Approximate values: calculated results with some random noise added.

Applied to vanadium hopping between interstitial positions in diamond-cubic Ge (q=+2, unpaired electrons: 3), approximate DFT-HSE06 gives the migration barrier in all three dimensions as 1.6 eV.
Based on approximate HSE06+SOC, the conduction-band edge of Si above that of Si0.8125Ge0.1875 for Si0.8125Ge0.1875/Si on Si(001) is estimated at about -0.03 eV.
In the approximate DFT-HSE06 description of Cd substituting for Al or Ga at the AlN/GaN(0001) interface (2D concentration of 2.85×10¹⁴ atoms per cm²), the relative energy (Al site in bulk-like AlN vs. main interface site) is about 0.11 eV.
With approximate DFT-r2SCAN, the migration barrier in all three dimensions for carbon hopping between interstitial positions in anatase TiO2 (q=+4) is about 1.5 eV.
Checked the approximate r²SCAN with hybrid band edges valence-band edge of Ge above that of Sr0.7Y0.3O1.15 for amorphous Sr0.7Y0.3O1.15 on Ge (remark: a learned potential made the glass; this method failed its lab check) and got about 1.7 eV.
Within the approximate DFT-HSE06 approximation, the energy of the highest saddle point for an impurity jump for Y migration by the vacancy mechanism in SnO2 (P42/mnm, rutile, on Sn's site, paired with a vacancy of Sn, charge -5) (remark: r2SCAN's barrier changed by -0.40 eV from the smaller supercell to the larger, so it may not be converged in the cell's size; The guest and the vacancy have formal charges of one sign, so they may repel, and be kept together only by the definition) takes the value 1.7 eV.
As for lanthanum hopping between interstitial positions in rutile GeO2 (q=+3) (remark: r2SCAN's barrier changed by -0.31 eV from the smaller supercell to the larger, so it may not be converged in the cell's size; In r2SCAN a form with the displaced host atom further from the guest, or the host further rearranged, lies up to 0.1 eV below the lowest compact form), the migration barrier in all three dimensions with approximate DFT-HSE06 comes out at 2.59 eV.
The approximate DFT-r2SCAN number for the migration barrier in all three dimensions of tin hopping between interstitial positions in fluorite-type CaF2 (q=+2) (remark: r2SCAN's barrier changed by -0.37 eV from the smaller supercell to the larger, so it may not be converged in the cell's size) is about 3.1 eV.
The partitioning energy (bulk Si0.5Ge0.5 minus bulk Si) for interstitial Na at the Si0.5Ge0.5/Si(001) interface (2D concentration of 1.69×10¹⁴ atoms per cm²) (remark: the alloy is an ordered stand-in), according to approximate DFT-HSE06, is about -0.20 eV.
Approximate r²SCAN+rVV10 predicts the work of interfacial separation for VN (100)/SnF3 (100) (remark: this method failed a lab check: work of separation) to be about 0.87 J m-2.
With exchange and correlation described by approximate r²SCAN (VASP, relaxed), the electron SBH shift for the As_Si defect with 3 Ge and 1 Si in its coordination shell at site 1 in plane 2 of the Si0.5Ge0.5/a-Ti0.50(Si,Ge)0.50 junction (wide sample 1) is about -0.11 eV.
The approximate r²SCAN+rVV10 work of interfacial separation for LaTaO4 (100)/P (010) is about 0.36 J m-2.
